Learned estimates of DFT results for real and hypothetical materials (not simulated directly).

Within ML-DFT-r2SCAN, the (10-14) surface of Ca2RhBO6 (space group R-3) (from the bulk band edges) is found to have an ionization energy of 5.95 eV.
Within ML-DFT-PBEsol, a (201)-oriented surface of Ti$_{2}$Ga$_{3}$ (space group C2/m) is found to have a work function of 4.39 eV.
Within ML-DFT-r2SCAN, Ni-B glass (42 at.% B, balance Ni) (remark: a learned potential made the glass) is found to have a mass per unit volume of 7.49 g/cm^3.
Within ML-HSE06+D3, ordered SnTe$_{0.25}$S$_{0.75}$ (space group Pmn2$_{1}$) is found to have a predicted bandgap of 0.73 eV.
Within ML-r2SCAN+rVV10, the HfSi(110)/ScPdSb(100) interface, coincidence cell 3 (remark: this method failed a lab check) is found to have an ideal work of separation (W$_{sep}$) of 2.01 J/m2.
K vacancy in K2S (space group Fm-3m) was studied in ML-r2SCAN with HSE06 band edges (remark: further charges may be stable), where its (0/−) acceptor level above the valence band equals 1.33 eV.
A (110)-oriented surface of Cu$_{2}$VSiTe$_{2}$S$_{2}$ (space group C2) was studied in ML-DFT-r2SCAN, where its surface energy σ equals 0.39 J/m2.
Within ML-DFT-r2SCAN, MgCuPtO$_{4}$ (space group Imma) is found to have a static dielectric constant κ of 9.3.